# A fitted model's guesses for real and hypothetical materials (not first-principles results)

Calculations on Pb(111) on SrMoO4(001) (scheelite structure) with ML-r²SCAN+rVV10 with HSE06 band edges yield an n-type Schottky barrier of 0.86 eV.